Approximate values: calculated results with some random noise added.

If approximate r2SCAN meta-GGA is used for phosphorus diffusing interstitially in ZnO (q=+3) (remark: In r2SCAN a form with the displaced host atom further from the guest, or the host further rearranged, lies up to 0.3 eV below the lowest compact form; At the lowest form or the saddle a carrier is only weakly bound, and spreads over much of the supercell), the resulting upper-bound estimate of the three-dimensional migration energy barrier is 1.59 eV.
In the case of copper diffusing interstitially in ZnO (q=+1), the upper-bound estimate of the three-dimensional migration energy barrier from approximate r2SCAN meta-GGA is 0.86 eV.
System: diffusion of nitrogen-site carbon via nitrogen vacancies in Si2N2O (Cmc21, orthorhombic, q=0); functional: approximate r2SCAN meta-GGA; (1 0 0) in-plane migration barrier (upper bound): about 5.7 eV.
When potassium diffusing interstitially in Al2O3 (C2/m, θ-phase, q=+1) is treated with approximate r2SCAN meta-GGA, the upper-bound estimate of the three-dimensional migration energy barrier is 4.0 eV.
The approximate r2SCAN meta-GGA number for the upper-bound estimate of the three-dimensional migration energy barrier of titanium diffusing interstitially in BeO (P63mc, wurtzite, q=+2, unpaired electrons: 2) is 1.65 eV.
In this work, the upper-bound estimate of the three-dimensional migration energy barrier for Sb migration by the interstitial mechanism in BeO (P63mc, wurtzite, charge -1) at the approximate r2SCAN meta-GGA level is 1.20 eV.
For Zn migration by the interstitial mechanism in HfZrO4 (Pc, ordered ferroelectric, charge 0), the (0 1 0) in-plane migration barrier (upper bound) at the approximate r2SCAN meta-GGA level of theory is 1.89 eV.
Evaluating the upper-bound estimate of the three-dimensional migration energy barrier for S migration by the interstitial mechanism in HfZrO4 (Pc, ordered ferroelectric, charge -2) (remark: In r2SCAN a form with the displaced host atom further from the guest, or the host further rearranged, lies up to 0.2 eV below the lowest compact form) with approximate r2SCAN meta-GGA gives 2.5 eV.
Within the approximate r2SCAN meta-GGA approximation, the (1 0 0) in-plane migration barrier (upper bound) for F migration by the vacancy mechanism in Si2N2O (Cmc21, orthorhombic, on N's site, paired with a vacancy of N, charge +3) (remark: r2SCAN's barrier changed by -0.31 eV from the smaller supercell to the larger, so it may not be converged in the cell's size; The guest and the vacancy have formal charges of one sign, so they may repel, and be kept together only by the definition; At the highest saddle the closed shell isn't the lowest electronic state) takes the value about 4.36 eV.
